The reference value for the ML-estimated a-axis lattice constant of CoVGe (P-62m) is 5.290 ångströms.
The reference value for the ML-estimated a-axis lattice constant of YbPd2 (P6_3/mmc) is 7.54 ångströms.
The reference value for the ML-estimated a-axis lattice constant of BaYb2PdO5 (P4/mbm) is 6.72 ångströms.
The reference value for the ML-estimated a-axis lattice constant of Mn0.12Fe0.88 (Fm-3m) is 7.64 ångströms.